Learned estimates of DFT results for possibly hypothetical materials

Q: What does ML-DFT-HSE06 give for Sc2TeS2 [Fddd, orthorhombic]?
A: The estimated band gap is 1.0 eV.

Q: What does ML-r2SCANh give for LaTa3O9 [Cmcm]?
A: The estimated band gap is 4.1 eV.

Task: estimate the ML model of a dielectric-dependent hybrid + SOC result for the β-Al1.25In0.5Ga0.25O3–β-(AlxGa1−x)2O3 (x = 0.375) heterointerface on a (010) β-Al0.25Ga1.75O3 substrate (remark: this method failed a lab check).
Answer: conduction band lineup (second layer measured from the first layer) 0.4 eV

Q: What does ML-DFT-HSE06 give for MnFe5Ir2 [P4/mmm, tetragonal]?
A: The estimated band gap is 0.0 eV.

Q: What does ML-DFT-r2SCAN give for the Zn3Bi/zirconia interface (remark: a learned potential made the glass)?
A: The unrelaxed work of separation is 0.6 J/m^2.

Task: estimate the ML model of a dielectric-dependent hybrid + SOC result for PbSn0.75Ti0.25O3/LaAl0.5Ga0.5O3 on SrZr0.75Ge0.25O3(001) (remark: this method failed a lab check).
Answer: valence band lineup (first layer measured from the second layer) 0.5 eV

Q: What does ML-r2SCAN+rVV10 give for Ge14H18BrNOS [P21, monoclinic]?
A: The electron effective mass m* is 1.2 m₀.

Q: What does ML-HSE06 + SOC give for AlAs0.8125P0.1875/In0.1875Al0.8125P on GaAs(001) (remark: this method failed a lab check)?
A: The conduction band lineup (second layer measured from the first layer) is -0.2 eV.

Task: estimate the ML-r2SCAN with HSE06's shift result for amorphous Si92Fe8 oxynitride with 39% N (remark: a learned potential made the glass; this method failed a lab check).
Answer: estimated band gap energy by the Tauc method 4.3 eV

Q: What does ML-r2SCAN+rVV10 give for BaCa2(CO3)2F2 [Cmcm, orthorhombic]?
A: The electron effective mass m* is 1.6 m₀.

Q: What does ML-r2SCAN+rVV10 give for CsRbCdSnTe4 [Fdd2]?
A: The hole effective mass is 1.1 m₀.

Task: estimate the ML-DFT-r2SCAN result for LaGe2Ga3 [Cmcm, orthorhombic].
Answer: bulk modulus B 69 GPa

Q: What does ML-r2SCAN+rVV10 give for a-Si-Sr-B-O-N (cation ratio Si:Sr:B = 87:7:6, N/(N+O) = 0.48) (remark: a learned potential made the glass)?
A: The density (d) is 2.8 g/cm3.

Task: estimate the ML-DFT-r2SCAN result for the (1 1 1) Ca3Hf2O7 surface [Ccce, orthorhombic].
Answer: VBM depth below vacuum 5.4 eV

Task: estimate the ML-DFT (LDA) result for the (001) surface of NbV2Sn [P4/mmm].
Answer: surface energy per unit area 2.0 J/m^2

Q: What does ML-DFT-r2SCAN give for Mn3Zn [Pm-3n, cubic]?
A: The bulk modulus B is 75 GPa.

Task: estimate the ML-DFT-r2SCAN result for LaAgZn2F8 [I-4, tetragonal].
Answer: hole effective mass 19 m₀

Q: What does ML-DFT-r2SCAN give for LaNiRhSnSb [P4/nmm, tetragonal]?
A: The unscreened plasma frequency is 3.9 eV.

Task: estimate the ML-DFT-r2SCAN result for Be6Si2SO [C2/c, monoclinic].
Answer: rigidity modulus 75 GPa

Task: estimate the ML-HSE06 + SOC result for the silicon–GaAs1−xSbx (x = 0.5) heterointerface on a (001) GaAs substrate (remark: this method failed a lab check).
Answer: conduction band lineup (second layer measured from the first layer) 0.7 eV

Task: estimate the ML-r2SCAN+rVV10 with HSE06 band edges result for Ru(0001) on SiC(11−20) (4H structure).
Answer: Schottky barrier height for electrons 1.6 eV

Q: What does ML-r2SCAN with HSE06 band edges give for Ba on Sr's site in Sr2SnO4 [I4/mmm] (in the growth that favours it most) (remark: further charges may be stable)?
A: The ΔHf (EF = E_VBM + Eg/2) is 0.2 eV.

Q: What does ML-DFT-r2SCAN give for Os8Al4Sn3Ge6 [C2/c] (temperature: 300)?
A: The r2SCAN-BTE orientationally averaged lattice thermal conductivity at 300 K in the isotopically pure limit is 1.5 W/m·K.

Task: estimate the ML-DFT-HSE06 result for SrMgAsBr [P21, monoclinic].
Answer: estimated band gap 2.6 eV